Surrogate-model predictions

When the Mn<sub>i</sub>–Ti<sub>Hf</sub> center in ferroelectric orthorhombic hafnium dioxide is calculated with ML-predicted HSE06 hybrid DFT (remark: shallow levels aren't counted), the charge-state transition level (−1/0) referenced to the VBM is 3.88 eV.
We ran ML-HSE06 hybrid DFT on the Vac<sub>In</sub>–C<sub>In</sub> center in bixbyite indium sesquioxide (remark: shallow levels aren't counted) and found that its charge-state transition level (0/+1) under the CBM is 0.77 eV.
When Vac<sub>Zr</sub>-mediated Cd<sub>Zr</sub> diffusion in tetragonal ZrO<sub>2</sub> (zirconium oxide) (P4<sub>2</sub>/nmc, no. 137) (tetragonal, net charge -6) is calculated with surrogate r2SCAN meta-GGA, the migration barrier is 2.63 eV.
When I on N's site next to Zr on Si's site in β-Si3N4 (P63/m) is calculated with ML-estimated HSE06 hybrid DFT (remark: shallow levels aren't counted), the charge-state transition level (−1/0) under the CBM is 1.16 eV.
We ran ML-estimated HSE06 hybrid DFT on Mo on Ga's site next to interstitial Ga in β-Ga2O3 (C2/m) and found that its pair binding energy (Mo<sub>Ga</sub>[+2] + Ga<sub>i</sub>[+3] → (Mo<sub>Ga</sub>-Ga<sub>i</sub>)[+5], positive if bound) is -1.68 eV.
When La<sub>i</sub> diffusion in cubic AlAs (aluminum arsenide) (F-43m, no. 216) (zinc-blende, triply positive) is calculated with ML-predicted r2SCAN meta-GGA, the migration barrier is 1.55 eV.
We ran estimated r2SCAN meta-GGA on S<sub>i</sub> diffusion in hexagonal WSe<sub>2</sub> (tungsten diselenide) (P6<sub>3</sub>/mmc, no. 194) (bulk 2H, doubly positive) and found that its migration barrier is 1.09 eV.
When the Cu<sub>i</sub>–Zn<sub>Al</sub> center in theta-aluminium oxide is calculated with estimated HSE06 hybrid DFT (remark: shallow levels aren't counted), the charge-state transition level (0/+1) under the CBM is 3.82 eV.
We ran surrogate HSE06 hybrid DFT on a pair made of Mn incorporated on the C sublattice and Cl incorporated on the C sublattice in β-SiC (remark: shallow levels aren't counted) and found that its charge-state transition level (+2/+3) referenced to the VBM is 1.15 eV.
When Mg on C's site next to interstitial F in C (Fd-3m) is calculated with ML-HSE06 hybrid DFT, the pair binding energy (Mg<sub>C</sub>[+1] + F<sub>i</sub>[−1] + h⁺ → (Mg<sub>C</sub>-F<sub>i</sub>)[+1], positive if bound) is 3.48 eV.
When Sc on In's site next to a vacancy of P in zinc-blende InP (F-43m) is calculated with ML-predicted HSE06 hybrid DFT, the pair binding energy (Sc<sub>In</sub>[0] + Vac<sub>P</sub>[+1] → (Sc<sub>In</sub>-Vac<sub>P</sub>)[+1], positive if bound) is 0.15 eV.
When Vac<sub>Ti</sub>-mediated Pt<sub>Ti</sub> diffusion in cubic TiC (titanium monocarbide) (Fm-3m, no. 225) (rock-salt) is calculated with ML-r2SCAN meta-GGA, the migration barrier is 5.08 eV.
We ran surrogate r2SCAN meta-GGA on W<sub>i</sub> diffusion in cubic Sc<sub>2</sub>O<sub>3</sub> (scandium(III) oxide) (Ia-3, no. 206) (bixbyite, net charge +4) and found that its migration barrier is 2.22 eV.
When Si on O's site next to Si on Sr's site in tetragonal SrTiO3 (I4/mcm) is calculated with surrogate HSE06 hybrid DFT, the pair binding energy (Si<sub>O</sub>[+6] + Si<sub>Sr</sub>[+2] → (Si<sub>O</sub>-Si<sub>Sr</sub>)[+8], positive if bound) is 1.09 eV.
When Cd on Hf's site next to Sr on Hf's site in HfZrO4 (Pc) (an ordered alloy) is calculated with estimated HSE06 hybrid DFT (remark: shallow levels aren't counted), the charge-state transition level (−4/−2) under the CBM is 3.75 eV.
We ran surrogate HSE06 hybrid DFT on the Mn<sub>i</sub>–Lu<sub>Ga</sub> center in wurtzite gallium(III) nitride and found that its pair binding energy (Lu<sub>Ga</sub>[0] + Mn<sub>i</sub>[0] → (Lu<sub>Ga</sub>-Mn<sub>i</sub>)[0], positive if bound) is 0.27 eV.
We ran ML-predicted HSE06 hybrid DFT on the Nb<sub>Al</sub>–Ca<sub>Al</sub> center in wurtzite aluminum nitride (P6<sub>3</sub>mc, no. 186) (remark: shallow levels aren't counted) and found that its charge-state transition level (0/+1) referenced to the VBM is 3.54 eV.
We ran ML-predicted HSE06 hybrid DFT on the Sr<sub>Si</sub>–Ge<sub>Si</sub> center in alpha-quartz silicon dioxide and found that its pair binding energy (Ge<sub>Si</sub>[0] + Sr<sub>Si</sub>[0] → (Ge<sub>Si</sub>-Sr<sub>Si</sub>)[0], positive if bound) is 0.48 eV.
When the Sn<sub>Si</sub>–Sc<sub>Ge</sub> center in zinc-blende Si<sub>0.5</sub>Ge<sub>0.5</sub> (modeled as an ordered alloy) is calculated with ML-HSE06 hybrid DFT, the pair binding energy (Sc<sub>Ge</sub>[−1] + Sn<sub>Si</sub>[0] → (Sc<sub>Ge</sub>-Sn<sub>Si</sub>)[−1], positive if bound) is 0.12 eV.
We ran ML-predicted HSE06 hybrid DFT on interstitial vanadium next to sulfur on a lattice site in diamond cubic silicon and found that its pair binding energy (neutral pair from neutral constituents, positive if bound) is 1.65 eV.
When Ag<sub>i</sub> diffusion in cubic MgO (magnesia) (Fm-3m, no. 225) (rock-salt, net charge 0) is calculated with surrogate r2SCAN meta-GGA, the migration barrier is 0.28 eV.
When the H<sub>i</sub>–C<sub>i</sub> center in tungstenite (tungsten disulphide) (P6<sub>3</sub>/mmc, no. 194) is calculated with surrogate HSE06 hybrid DFT (remark: shallow levels aren't counted), the charge-state transition level (−1/0) referenced to the VBM is 0.88 eV.
We ran ML-predicted r2SCAN meta-GGA on Ta<sub>i</sub> diffusion in tetragonal TiO<sub>2</sub> (titania) (I4<sub>1</sub>/amd, no. 141) (anatase, net charge +5) and found that its migration barrier is 2.31 eV.
We ran ML-HSE06 hybrid DFT on Br migration by the interstitial mechanism in CaF2 (Fm-3m) (fluorite-type, charge +3) and found that its migration barrier is 1.94 eV.
When the Na<sub>In</sub>–Be<sub>In</sub> center in monoclinic InGaZnO<sub>4</sub> (IGZO) (P2/m, no. 10) (modeled as an ordered alloy) is calculated with ML-HSE06 hybrid DFT, the pair binding energy (Be<sub>In</sub>[0] + Na<sub>In</sub>[−1] → (Be<sub>In</sub>-Na<sub>In</sub>)[−1], positive if bound) is 0.89 eV.
We ran ML-HSE06 hybrid DFT on the Be<sub>i</sub>–N<sub>S</sub> center in zinc-blende ZnS (F-43m, no. 216) and found that its pair binding energy (Fermi level in the middle of the gap, positive if bound) is 2.08 eV.
When La on Ga's site next to a vacancy of In in CuAu-I ordered InGaAs2 (P-4m2) (an ordered alloy) is calculated with ML-estimated HSE06 hybrid DFT, the pair binding energy (Fermi level in the middle of the gap, positive if bound) is 0.61 eV.
When Sr on B's site next to interstitial H in BN (F-43m) is calculated with ML-HSE06 hybrid DFT, the pair binding energy (Sr<sub>B</sub>[+1] + H<sub>i</sub>[+1] → (Sr<sub>B</sub>-H<sub>i</sub>)[+2], positive if bound) is 1.09 eV.
We ran ML-r2SCAN meta-GGA on Vac<sub>Ge</sub>-mediated Mn<sub>Ge</sub> diffusion in tetragonal GeO<sub>2</sub> (germanium oxide) (P4<sub>2</sub>/mnm, no. 136) (rutile, net charge -4) and found that its migration barrier is 2.87 eV.
We ran ML-predicted HSE06 hybrid DFT on the Fe<sub>i</sub>–In<sub>Ge</sub> center in germanium-I (remark: shallow levels aren't counted) and found that its charge-state transition level (0/+1) referenced to the VBM is 0.02 eV.
When Ni migration by the interstitial mechanism in ZnO (P63mc) (wurtzite, charge +1) is calculated with ML-r2SCAN meta-GGA, the migration barrier is 0.46 eV.
When the C<sub>i</sub>–La<sub>Cu</sub> center in cuprite dicopper oxide is calculated with ML-predicted HSE06 hybrid DFT, the pair binding energy (La<sub>Cu</sub>[+1] + C<sub>i</sub>[−1] → (La<sub>Cu</sub>-C<sub>i</sub>)[0], positive if bound) is 2.37 eV.